Machine-learning estimates, not calculations

ML-HSE06 predicts that Cu on Hf's site next to La on Hf's site in monoclinic HfO2 (P21/c) has a binding energy (positive if they attract) (between neutral defects) of 1.47 eV.
ML-estimated HSE06 predicts that the Si–Be complex (Si$_{\mathrm{In}}$–Be$_{\mathrm{In}}$) in bixbyite In$_{2}$O$_{3}$ has a binding energy (positive if they attract) (Be_In(-1) + Si_In(+1) → Be_In–Si_In(0)) of 0.64 eV.
ML-HSE06 gives Ge on Ca's site next to W on Ca's site in CaF2 (Fm-3m) a binding energy (positive if they attract) (Ge_Ca(-1) + W_Ca(0) → Ge_Ca–W_Ca(-1)) of 1.55 eV.
ML-HSE06 gives the W–Sc complex (W$_{\mathrm{Al}}$–Sc$_{\mathrm{Al}}$) in wurtzite AlN (P6$_{3}$mc, #186) a binding energy (positive if they attract) (Sc_Al(0) + W_Al(+1) → Sc_Al–W_Al(+1)) of 0.13 eV.
ML-predicted HSE06 predicts that the S–Re complex (S$_{\mathrm{C}}$–Re$_{\mathrm{Si}}$) in 4H-SiC has a binding energy (positive if they attract) (Re_Si(-1) + S_C(+1) → Re_Si–S_C(0)) of 2.49 eV.
ML-predicted HSE06 predicts that the Na–Fe complex (Na$_{\mathrm{i}}$–Fe$_{\mathrm{Ga}}$) in wurtzite GaN (P6$_{3}$mc, #186) has a binding energy (positive if they attract) (Fe_Ga(-1) + Na_i(+1) → Fe_Ga–Na_i(0)) of 0.79 eV.
ML-HSE06 gives the O–C complex (O$_{\mathrm{i}}$–C$_{\mathrm{Zr}}$) in monoclinic ZrO$_{2}$ (P2$_{1}$/c, #14) a binding energy (positive if they attract) (Fermi level at the host's own trapped hole's level) of 0.43 eV.
ML-predicted HSE06 predicts that the Zr–C complex (Zr$_{\mathrm{Ga}}$–C$_{\mathrm{Ga}}$) in monoclinic Ga$_{2}$O$_{3}$ has a binding energy (positive if they attract) (Fermi level at the conduction band's bottom) of 0.48 eV.
ML-predicted HSE06 predicts that C on Al's site next to Sn on Al's site in alpha-Al2O3 (R-3c) has a binding energy (positive if they attract) (Fermi level at the valence band's top) of -0.48 eV.
ML-HSE06 gives the Si–Ca complex (Si$_{\mathrm{N}}$–Ca$_{\mathrm{Si}}$) in β-Si$_{3}$N$_{4}$ a binding energy (positive if they attract) (Fermi level at mid-gap) of 1.7 eV.
estimated HSE06 predicts that the K–vacancy complex (K$_{\mathrm{i}}$–V$_{\mathrm{Si}}$) in alpha-quartz SiO$_{2}$ has a binding energy (positive if they attract) (v_Si(-4) + K_i(+1) → v_Si–K_i(-3)) of 5.21 eV.
ML-estimated HSE06 gives a complex of a potassium-for-zinc substitution and a cadmium-for-zinc substitution in wurtzite ZnO a binding energy (positive if they attract) (between neutral defects) of 0.87 eV.
ML-predicted HSE06 predicts that the Ta–Sr complex (Ta$_{\mathrm{Mo}}$–Sr$_{\mathrm{Mo}}$) in 2H-MoS$_{2}$ (P6$_{3}$/mmc, #194) has a binding energy (positive if they attract) (Sr_Mo(0) + Ta_Mo(-1) → Sr_Mo–Ta_Mo(-1)) of 0.26 eV.
ML-estimated HSE06 gives F on As's site next to Se on As's site in zinc-blende GaAs (F-43m) a binding energy (positive if they attract) (F_As(-2) + Se_As(+1) → F_As–Se_As(-1)) of 1.02 eV.
surrogate HSE06 predicts that the Fe–vacancy complex (Fe$_{\mathrm{i}}$–V$_{\mathrm{Se}}$) in zincblende ZnSe (F$\bar{4}$3m, #216) has a binding energy (positive if they attract) (v_Se(0) + Fe_i(+1) → v_Se–Fe_i(+1)) of 0.93 eV.
estimated HSE06 predicts that Na on Sc's site next to interstitial Be in cubic Sc2O3 (Ia-3) has a binding energy (positive if they attract) (Na_Sc(-2) + Be_i(0) → Na_Sc–Be_i(-2)) of 0.32 eV.
surrogate HSE06 gives the Pd–As complex (Pd$_{\mathrm{Si}}$–As$_{\mathrm{Si}}$) in zincblende SiGe (long-range-ordered alloy) a binding energy (positive if they attract) (As_Si(+1) + Pd_Si(-2) → As_Si–Pd_Si(-1)) of 0.55 eV.
ML-HSE06 gives the K–Co complex (K$_{\mathrm{i}}$–Co$_{\mathrm{i}}$) in h-BN a binding energy (positive if they attract) (Co_i(+1) + K_i(+1) → Co_i–K_i(+2)) of -0.83 eV.
estimated HSE06 predicts that the Nb–Bi complex (Nb$_{\mathrm{Si}}$–Bi$_{\mathrm{Si}}$) in diamond cubic Si (Fd$\bar{3}$m, #227) has a binding energy (positive if they attract) (Bi_Si(+1) + Nb_Si(0) → Bi_Si–Nb_Si(+1)) of 0.22 eV.
ML-HSE06 predicts that the Si–Lu complex (Si$_{\mathrm{Hf}}$–Lu$_{\mathrm{Si}}$) in zircon-type HfSiO$_{4}$ has a binding energy (positive if they attract) (Lu_Si(-1) + Si_Hf(-1) → Lu_Si–Si_Hf(-2)) of 0.71 eV.
surrogate HSE06 gives the Zn–Ru complex (Zn$_{\mathrm{Ge}}$–Ru$_{\mathrm{Ge}}$) in α-Ge a binding energy (positive if they attract) (Ru_Ge(+2) + Zn_Ge(-2) → Ru_Ge–Zn_Ge(0)) of 1.45 eV.
ML-estimated HSE06 predicts that the Co–Fe complex (Co$_{\mathrm{i}}$–Fe$_{\mathrm{Be}}$) in wurtzite BeO has a binding energy (positive if they attract) (Fe_Be(0) + Co_i(+1) → Fe_Be–Co_i(+1)) of 0.6 eV.
ML-predicted HSE06 gives the Mn–Mg complex (Mn$_{\mathrm{i}}$–Mg$_{\mathrm{Ti}}$) in antiferrodistortive SrTiO$_{3}$ a binding energy (positive if they attract) (Fermi level at the conduction band's bottom) of 0.18 eV.
ML-predicted HSE06 gives the Hf–C complex (Hf$_{\mathrm{W}}$–C$_{\mathrm{W}}$) in 2H-WSe$_{2}$ (P6$_{3}$/mmc, #194) a binding energy (positive if they attract) (C_W(-1) + Hf_W(-2) → C_W–Hf_W(-3)) of -0.24 eV.